CsScPt2O6 (space group R-3) by ML-PBE0 (remark: without LO-TO splitting) → highest zone-center phonon frequency 658 cm-1
Ba4Ca2Zn2SeO7 (space group I41/a) by ML-r2SCAN (remark: without LO-TO splitting) → highest zone-center phonon frequency 566 cm-1
C8H14O12Mg2 (space group P21/c) by ML-r2SCAN+rVV10 (remark: without LO-TO splitting) → highest zone-center phonon frequency 3573 cm-1
GaAl7N8 (space group Cm) by ML-r2SCANh (remark: without LO-TO splitting) → highest zone-center phonon frequency 781 cm-1
AgScSnSe4 (space group Imma) by ML-r2SCAN+rVV10 (remark: without LO-TO splitting) → highest zone-center phonon frequency 272 cm-1
Ni(SeGa3)2 (space group P63mc) by ML-r2SCAN+U (remark: without LO-TO splitting) → highest zone-center phonon frequency 271 cm-1
AgScIn4S8 (space group R3m) by ML-r2SCAN (remark: without LO-TO splitting) → highest zone-center phonon frequency 369 cm-1
Cs2SrSiO4 (space group P21/m) by ML-r2SCAN (remark: without LO-TO splitting) → highest zone-center phonon frequency 916 cm-1
Ca2Pt2As (space group Immm) by ML-r2SCAN (remark: without LO-TO splitting) → highest zone-center phonon frequency 224 cm-1
BeIn2Se3S (space group P1) by ML-r2SCAN+rVV10 (remark: without LO-TO splitting) → highest zone-center phonon frequency 554 cm-1
Sr7Te4O19 (space group C2/m) by ML-r2SCANh (remark: without LO-TO splitting) → highest zone-center phonon frequency 813 cm-1
Na5Ag5Sb2O8 (space group P4122) by ML-r2SCAN+U (remark: without LO-TO splitting) → highest zone-center phonon frequency 660 cm-1
Zn3BeSe4 (space group R3m) by ML-r2SCAN+rVV10 (remark: without LO-TO splitting) → highest zone-center phonon frequency 517 cm-1
PbSe2 (space group I-42d) by ML-r2SCAN+rVV10 (remark: without LO-TO splitting) → highest zone-center phonon frequency 221 cm-1
Bi3Gd5O12 (space group I212121) by ML-r2SCAN (remark: without LO-TO splitting) → highest zone-center phonon frequency 595 cm-1
Ca2TiO4 (space group Pbca) by ML-r2SCAN (remark: without LO-TO splitting) → highest zone-center phonon frequency 766 cm-1